Q: What does ML-r2SCAN give for triclinic SrTiSb<sub>2</sub>O<sub>8</sub> [P-1]?
A: The hole mass is 4.0 m_e.

Task: estimate the ML-r²SCAN+rVV10 result for Fr2Sc3TeH2S6 [P-1].
Answer: hole mass 1.99 m_e

Task: estimate the ML-r2SCAN result for monoclinic K<sub>2</sub>Sc<sub>2</sub>HfS<sub>6</sub> [C2/m].
Answer: hole mass 0.69 m_e

Q: What does ML-r²SCAN+rVV10 give for monoclinic C<sub>2</sub>H<sub>4</sub>N<sub>8</sub>O<sub>2</sub>Cu [C2/c]?
A: The hole mass is 9.8 m_e.